Machine-learning estimates, not calculations

- HfO2 (space group Pca21), W on Hf's site next to interstitial Cr: ML-predicted HSE06 (remark: shallow levels aren't counted) trap level E_t − E_v (−/2−) 4.88 eV
- c-In2O3, complex formed by beryllium incorporated on the indium sublattice and calcium incorporated on the indium sublattice: ML-estimated HSE06 (remark: shallow levels aren't counted) trap level E_t − E_v (−/2−) 1.78 eV
- ZrO2 (space group P21/c), Al migration by the vacancy mechanism, monoclinic, on Zr's site, paired with a vacancy of Zr, charge -5: ML-r2SCAN migration barrier 2.31 eV
- c-Si, complex formed by substitutional palladium and an iron interstitial defect: estimated HSE06 binding energy E_b (positive means attraction) for neutral defects 0.98 eV
- Si2N2O (space group Cmc21), As on N's site next to S on O's site: estimated HSE06 binding energy E_b (positive means attraction) for neutral defects 0.18 eV
- 3C-GaP, complex formed by silicon incorporated on the gallium sublattice and a copper interstitial defect: ML-predicted HSE06 (remark: shallow levels aren't counted) trap level E_t − E_v (2+/0) 1.38 eV
- 3C-SiC (space group F-43m), F_i diffusion, charge state +1: surrogate r2SCAN migration barrier 2.3 eV
- 2H-MoS2 (space group P63/mmc), Nb on Mo's site next to Ti on Mo's site: ML-predicted HSE06 binding energy E_b (positive means attraction) for neutral defects -0.05 eV
- α-Al2O3 (space group R-3c), interstitial C next to interstitial F: ML-HSE06 (remark: shallow levels aren't counted) trap level E_t − E_v (0/−) 4.4 eV
- beta-Si3N4 (space group P63/m), S on N's site next to Sr on Si's site: estimated HSE06 binding energy E_b (positive means attraction) for S_N′ + Sr_Si′′ -> (S_N-Sr_Si)′′′ -0.08 eV
- 2H-WS2 (space group P63/mmc), complex formed by nitrogen incorporated on the sulfur sublattice and titanium incorporated on the tungsten sublattice: ML-estimated HSE06 binding energy E_b (positive means attraction) for E_F at midgap -0.31 eV
- wurtzite GaN (space group P63mc), Lu_i diffusion, charge state +1: ML-predicted r2SCAN migration barrier 1.75 eV
- alpha-SnO (space group P4/nmm), complex formed by aluminum incorporated on the tin sublattice and beryllium incorporated on the tin sublattice: ML-HSE06 binding energy E_b (positive means attraction) for neutral defects 0.23 eV
- h-BN (space group P63/mmc), Fe on B's site next to Si on B's site: ML-HSE06 (remark: shallow levels aren't counted) trap level E_t − E_v (−/2−) 4.55 eV
- α-quartz GeO2 (space group P3121), P_i diffusion, charge state +3: ML-r2SCAN migration barrier 1.55 eV
- alpha-quartz SiO2, complex formed by fluorine incorporated on the oxygen sublattice and sulfur incorporated on the oxygen sublattice: ML-predicted HSE06 (remark: shallow levels aren't counted) trap level E_t − E_v (2+/+) 0.49 eV
- BeO (space group P63mc), Sb migration by the interstitial mechanism, wurtzite, charge 0: ML-HSE06 migration barrier 1.34 eV
- w-AlN, complex formed by tungsten incorporated on the aluminum sublattice and a lithium interstitial defect: ML-estimated HSE06 binding energy E_b (positive means attraction) for W_Al• + Li_i• -> (W_Al-Li_i)•• -0.29 eV
- zinc-blende GaSb (space group F-43m), Ar_i diffusion, charge state 0: ML-estimated r2SCAN migration barrier 0.98 eV
- monoclinic Ga2O3, complex formed by magnesium incorporated on the gallium sublattice and scandium incorporated on the gallium sublattice: estimated HSE06 binding energy E_b (positive means attraction) for Mg_Ga× + Sc_Ga× -> (Mg_Ga-Sc_Ga)× 0.06 eV
- ceria (CeO2), complex formed by carbon incorporated on the oxygen sublattice and molybdenum incorporated on the cerium sublattice: ML-predicted HSE06 binding energy E_b (positive means attraction) for C_O•••• + Mo_Ce•• -> (C_O-Mo_Ce)•••••• 0.06 eV
- Ge (space group Fd-3m), Co migration by the vacancy mechanism, diamond-cubic, on Ge's site, paired with a vacancy of Ge, charge +2: estimated r2SCAN migration barrier 1.04 eV
- zinc-blende InP (space group F-43m), Zr on In's site next to a vacancy of P: ML-estimated HSE06 binding energy E_b (positive means attraction) for Zr_In• + V_P′ + e⁻ -> (Zr_In-V_P)′ 0.47 eV
- anatase TiO2 (space group I41/amd), W_i diffusion, charge state +2: surrogate HSE06 migration barrier 1.83 eV
- hexagonal La2O3 (space group P-3m1), complex formed by tantalum incorporated on the lanthanum sublattice and a beryllium interstitial defect: ML-HSE06 binding energy E_b (positive means attraction) for Ta_La•• + Be_i•• -> (Ta_La-Be_i)•••• 0.11 eV
- zinc-blende Si0.5Ge0.5 (space group F-43m), complex formed by gold incorporated on the silicon sublattice and an oxygen interstitial defect, compositionally ordered alloy: ML-predicted HSE06 (remark: shallow levels aren't counted) trap level E_t − E_v (−/2−) 0.99 eV
- HfSiO4 (space group I41/amd), complex formed by boron incorporated on the silicon sublattice and sulfur incorporated on the oxygen sublattice: ML-predicted HSE06 binding energy E_b (positive means attraction) for B_Si′ + S_O•• -> (B_Si-S_O)• 2.86 eV
- ZnTe (space group F-43m), P on Te's site next to Sc on Zn's site: ML-HSE06 binding energy E_b (positive means attraction) for P_Te′ + Sc_Zn• -> (P_Te-Sc_Zn)× 0.62 eV
- rutile SnO2 (space group P42/mnm), complex formed by boron incorporated on the tin sublattice and a vanadium interstitial defect: ML-HSE06 (remark: shallow levels aren't counted) trap depth E_c − E_t (2+/+) 0.19 eV
- zinc-blende GaAs, complex formed by boron incorporated on the gallium sublattice and zirconium incorporated on the gallium sublattice: ML-HSE06 binding energy E_b (positive means attraction) for neutral defects 0.03 eV
- cubic Sc2O3 (space group Ia-3), complex formed by calcium incorporated on the scandium sublattice and sulfur incorporated on the oxygen sublattice: surrogate HSE06 (remark: shallow levels aren't counted) trap level E_t − E_v (5+/3+) 0.45 eV
- CuAu-I ordered In0.5Ga0.5As, complex formed by boron incorporated on the indium sublattice and sulfur incorporated on the arsenic sublattice, compositionally ordered alloy: ML-predicted HSE06 binding energy E_b (positive means attraction) for E_F at the CBM -0.21 eV